Machine-learned estimates follow: all values approximate what the named method would give, and none is a calculation or measurement. Some random noise has been added.

The surrogate HSE06 data give the binding energy of the complex (energy cost of separating the pair) for neutral defects for a H–Sc defect pair (H_N–Sc_i) in beta-Si3N4 as 1.6 eV.
Surrogate HSE06 | the hydrogen adatom paired with the nitrogen adatom at nearest-neighbour distance in 1L-WSe2 | association energy (energy released on pairing, with all species neutral) | 1.40 eV
[surrogate r2SCAN] The relaxed work of separation (impurity left on the energetically preferred surface) for the Pt (001)/Pd-terminated PdCoO2 (0001) boundary decorated with 3.6 atoms of nitrogen per square nanometre (remark: not checked against measurements) is about 3.0 J m⁻².
With the surrogate r2SCAN functional, the work of adhesion (energy per area to part the interface into relaxed surfaces, leaving the impurity where the energy is lower) for Ti-terminated Ti2AlN (0001) coated with Ta (110), with sulfur at a dose of 1.2e15 cm^-2 at the boundary (remark: not checked against measurements) works out to 2.5 J m⁻².
Going by surrogate r2SCAN+rVV10, the relaxed film-substrate work of separation for a layer of Bi (0001) on a substrate of YVO4 (100) with aluminum at 3.7 atoms per nm² sandwiched between them (remark: this method failed a lab check: a work of adhesion's change between two substrates) should be 0.4 J m⁻².
Using surrogate HSE06, we find that the binding energy (positive if they attract) (between neutral defects) for substitutional Fe on the Ge site adjacent to substitutional Sn on the Si site in zinc-blende Si₀.₅Ge₀.₅ (alloy in an ordered configuration) is 0.0 eV.
When Sb on S's site next to Si on S's site in zinc-blende ZnS (F-43m) is treated with surrogate HSE06, the binding energy (positive if they attract) (between neutral defects) is about 1.47 eV.
For the relaxed interfacial work of separation of W (110) deposited over oxygen at an areal density of 12.9 nm^-2 on ThO2 (111) (remark: not checked against measurements), surrogate r2SCAN yields about 0.3 J m⁻².
For the film-substrate work of separation (including relaxation, with the impurity remaining on the surface where it is more stable) for W (110) on NaF (001) with aluminum impurities at 1.1e15 cm⁻² between them (remark: this method failed a lab check: a work of adhesion's change between two substrates), the surrogate r2SCAN+rVV10 value is about 0.9 J m⁻².
Within the surrogate HSE06 approximation, the binding energy E$_{b}$ (neutral pair from neutral constituents, positive if bound) for N on O's site next to interstitial Li in ceria (CeO2) (Fm-3m) takes the value 2.6 eV.
Within the surrogate r2SCAN approximation, the interface segregation energy for the Y3Si5 (AlB2 type with ordered vacancies)/SiGe (110) heterointerface hosting zinc at a site normally held by Si (remark: an idealized interface) takes the value -1.33 eV.
Surrogate HSE06 | an extra silver atom between lattice sites attached to the SbV complex in diamond-cubic Ge (Fd-3m) | interstitial binding energy (relative to the existing neutral cluster and a distant neutral interstitial, positive if bound) | 3.10 eV
